Estimates for ideal, clean interfaces

compound; method; W_sep [J/m²]
Ca3WO6(001) [P21/c] on a TlF(001) [Pbcm] substrate; estimated r²SCAN+rVV10; 1.21